Estimated by a model fitted to DFT

Calculations on C on Si's site next to vanadium (V, which isn't a vacancy) on Si's site in 3C-SiC [F-43m] with ML-estimated HSE06 yield an association energy (C_Si[0] + vanadium_Si[0] → (C_Si–vanadium_Si)[0], positive = bound) of 0.19 eV.
With ML-HSE06, we obtain for substitutional Be on the Hf site directly beside the F_O substitutional defect in baddeleyite-type HfO2 a binding energy (positive if they attract) (Be_Hf(-2) + F_O(+1) → Be_Hf–F_O(-1)) of 1.17 eV.